ML-DFT-HSE06 predicts that Be(H2PO2)2 (P41212) has a refr. index of 1.542.
ML-DFT-r2SCAN predicts that Ho3EuO6 (R-3) (at 300 K) has a median phonon group velocity (heat-carrying modes) of 2.58 km s⁻¹.
ML-DFT-r2SCAN gives Pt21Ir8Ga32N3 (P3m1) an interband contribution to ε2 at 3 eV of 12.7.
ML-r²SCAN+rVV10 gives Ni(111) on VB(111) (CrB structure) an interfacial spacing d of 1.57 Å.
ML-DFT-r2SCAN gives Pt4Pd3Fe4Al9Tb (P3m1) an elastic modulus (E) of 161 GPa.
ML-r²SCAN+rVV10 predicts that Sb4K2O (Cmcm) has a density of 4.47 g cm⁻³.
ML-r²SCAN+rVV10 with HSE06 band edges predicts that Pnma NdGaO3(110) on Cmcm Al2TiO5(023) (remark: 4f levels left out) has a conduction-band offset (film minus the substrate) of 0.74 eV.
ML-r²SCAN+rVV10 predicts that Bi(0001) in contact with PbWO4(101) (remark: this method failed a lab check) has a θc of 97 degrees.